Estimates, from a fitted model

# ML-estimated room-temperature thermal conductivity [W/(m K)]; ML-estimated Debye characteristic temperature [K]; ML-estimated highest phonon frequency [cm⁻¹]; ML-estimated volume per atom V₀ [Å³]; ML-estimated elastic modulus E [GPa]
Cu3NbS2.9Se1.1: 2.9, 280, 423, 20.8, 65
Zr6NaSb2: 9, 270, 266, 22.6, 120
YbCuSO: 2.4, 290, 475, 14.86, 110
LiAlSn2O6: 7.4, 580, 799, 10.61, 230
Sm6Ni(SnS7)2 [P6_3]: 0.9, 270, 380, 22.0, 77
NiGeN2: 27, 580, 782, 10.12, 290
Fe2Ge3O8: 4.9, 520, 801, 10.81, 170
ordered Ca2Sn0.75Ge0.25: 1.0, 270, 213, 31.0, 49
Sr3Sb4P6: 1.4, 240, 374, 25.7, 60
La1.05Y0.95Zr2O7: 1.6, 530, 782, 13.73, 220
LiY0.4Lu0.6F4: 4.1, 380, 494, 11.75, 90
Ca5Ga2Sb6: 1.4, 240, 234, 28.9, 62
MnSbAsSe4: 1.2, 170, 264, 25.5, 33
GaSn0.02Ge0.98S3: 2.2, 250, 433, 21.4, 50
Mn3SiBiO4: 2.4, 320, 810, 14.62, 90
CrRh3: 57, 480, 239, 13.50, 350